Neural-network predictions for materials that may not exist

Calculations on Ta2Co on In2AsP(001) with ML-DFT-r2SCAN yield an interfacial energy of 0.38 J/m^2.